Estimated by a model fitted to DFT

surrogate r2SCAN predicts that vacancy-assisted Nb on C sites (with V_C) carrying total charge +2 in 4H-SiC has a migration barrier of 5.92 eV.